# ML estimates (not simulated directly)

trigonal MnBaK2O4 in P3121, #152 by ML-r2SCAN meta-GGA -> ε_inf 3.45
tetragonal Al2CdSiAs4 in I-42m, #121 by ML-r²SCAN+rVV10 -> hole effective mass m_h* 0.50 m0
cubic Si27BiAs26 in F-43m, #216 by ML-HSEsol -> ΔH_f -0.02 eV atom⁻¹
Hg0.375Cd0.625Te/Hg0.375Cd0.625S0.25Te0.75 on MgTe(001) by ML-HSE06+SOC (remark: this method failed a lab check) -> band offset VBM(Hg0.375Cd0.625Te) − VBM(Hg0.375Cd0.625S0.25Te0.75) 0.15 eV
P6/mmm YSi2(10-10) on Ia-3d Y3Al5O12(110) by ML-r²SCAN+rVV10 (remark: this method failed a lab check) -> work of interfacial separation 1.54 J/m²
KSeMnF in R-3m, Se vacancy by ML-r²SCAN with HSE06 band edges (remark: further charges may be stable) -> (0/−) charge transition level above the VBM 2.94 eV
cubic WNa2O4(110) surface by ML-r²SCAN+U+rVV10 -> ionisation energy 6.44 eV
CuMg3V16O36 in P1 by ML-HSE06 hybrid DFT -> ε_inf 4.84
Ag2CdSiS2Se2 in C2, O on Se's site, in the growth that favours it most by ML-r²SCAN+rVV10 with HSE06 band edges (remark: further charges may be stable) -> defect formation energy with E_F halfway between the VBM and CBM 1.47 eV
orthorhombic AlMoY in Imma, #74 by ML-r2SCAN meta-GGA -> estimated band gap E_g 0.00 eV
Cu3Al(001) on AgI(110) by ML-r²SCAN+rVV10 (remark: this method failed a lab check) -> work of interfacial separation 0.76 J/m²
monoclinic Bi12NiCu11Mg4La2 in C2/m, #12 by ML-r2SCAN meta-GGA -> ΔH_f -0.19 eV atom⁻¹
monoclinic CrLi2RbO4 in P21/m, #11 by ML-r²SCAN+U, with HSE06's ε∞ -> static dielectric constant κ 7.9
rutile-type SiO2(100)–Ag(001) interface by ML-r²SCAN+rVV10 with HSE06 band edges -> n-type Schottky barrier height 1.90 eV
amorphous Ga–Ge–As–Te (10 at.% Ga, 28 at.% Ge, 21 at.% As and 41 at.% Te) by ML-HSE06 hybrid DFT (remark: a learned potential made the glass) -> estimated band gap excluding tail states 1.40 eV
cubic In2Cu5Zn in P-43m, #215 by ML-r2SCAN meta-GGA -> estimated band gap E_g 0.00 eV